# Properties predicted by machine learning for real and hypothetical materials

1. MgB3N in Immm, N migration by the vacancy mechanism, charge: -3, path: the easiest: ML-HSE06 on a learned potential's paths migration energy 2.66 eV
2. P4/mmm MnAl(001) on Pna21 ZnCl2(110), fit 3: ML-r2SCAN+rVV10 with HSE06 band edges (remark: this method failed a lab check) barrier height Φ_Bn 1.56 eV
3. amorphous Te0.49Ge0.28P0.23: ML-r2SCAN+D3 (remark: a learned potential made the glass) energy of formation per atom 0.07 eV per atom
4. ZrO2–CdNi interface: ML-r²SCAN (remark: a learned potential made the glass; this method failed a lab check) metal gate effective work function 3.89 eV
5. CsK3MgTl2Br8 in P1: ML-r2SCAN+rVV10 effective mass (holes) 2.49 m0
6. Zr3AuO in Pm-3m: ML-r²SCAN plasma energy ħω_p 4.04 eV
7. Zr13Ta3N16 in P4_2/mnm, neutral N-site vacancy, N-rich limit: ML-r²SCAN E_form 0.81 eV
8. Sc4MgCu3 in Im-3m, (Mg_Cu + Cu_Mg) defect complex, charge: 0: ML-r²SCAN formation energy of a pair of neighbouring anti-site defects 0.34 eV
9. Ba2ErCuO4 in P4/mmm, (110) surface plane: ML-r²SCAN (remark: 4f levels left out) ionisation energy 4.36 eV
10. amorphous Se0.47Te0.31As0.22: an ML model of a learned potential mass per unit volume 4.80 g/cm3
11. CdTe (110)/Ca3AsN (001) interface, lattice match 2: ML-r2SCAN+rVV10 with HSE06 band edges valence band offset ΔE_v (positive if lower in the substrate) -1.09 eV
12. Mg3Co2SiB17 in Pm: ML-r2SCAN+rVV10 bulk modulus B 187 GPa